Approximate values from a learned model for real and hypothetical materials

rhombohedral SnPd6Sr2P (space group R-3m) by ML-r²SCAN -> formation energy -0.71 eV per atom